Machine-learning estimates, not calculations

Crystal; Method; Work of separation per unit area [J m⁻²]
P63/mmc Tm(10-10) on Fd-3m LaNi2(111); surrogate r2SCAN+rVV10; 2.48